Al0.6875Ga0.3125P/AlAs0.4375P0.5625 on InP(001) by ML-HSE06+SOC (remark: this method failed a lab check) => conduction band step from the first layer to the second layer 0.1 eV
F₈TaY(211) slab [Pm3̄m, cubic], from the bulk band edges by ML-r2SCAN => IP 10.9 eV